ML-DFT (r2SCAN) gives the (110) face of Cu2VSiSe3S (Pmn21, No. 31) an E_vac − E_VBM of 5.0 eV. ML-r²SCAN with HSE06 band edges predicts that Si on Al's site in InAlN2 (Pna21) (remark: further charges may be stable) has an ε(+/0) − Ev of 2.7 eV. ML-r²SCAN+rVV10 with HSE06 band edges gives P63/mmc PtSn(10-10) on P4/nmm LaCuOS(102), fit 3 (remark: this method failed a lab check) an n-type barrier height of 1.9 eV. ML-hybrid DFT (HSE06) predicts that SnNb3O6 (P63/mcm, No. 193) has an estimated Eg of 0.0 eV.